Predictions of a model fitted to DFT for real and hypothetical materials (not simulated directly):

With ML-r2SCAN+rVV10 shifted to the HSE06 gap, we obtain for Rb₂Na₄Pa₃Ag₃S₁₂ (space group Ama2) a 589 nm absorption coefficient due to k-conserving transitions of 0.1 per μm. Calculations on SnTeAsSeS10 (space group P1) with ML-r2SCAN+rVV10 shifted to the HSE06 gap yield a 589 nm absorption coefficient due to k-conserving transitions of 6.6 per μm.